Task: estimate the ML-r2SCAN result for trigonal As3GeMoRh7Sr [No. 164].
Answer: plasma frequency 2.96 eV

Q: What does ML-HSE06 with spin-orbit coupling where it matters, over all directions give for tetragonal AgAl3AsPSe2 [No. 115]?
A: The electron effective mass is 0.34 electron masses.

Task: estimate the ML-r2SCAN result for a dilute La dopant in tetragonal Sn [No. 141].
Answer: heat of solution from its element -1.61 eV

Task: estimate the ML-PBEsol result for a (105)-oriented tetragonal ordered Hf0.5Zr0.5GaN surface [No. 139].
Answer: work function 3.59 eV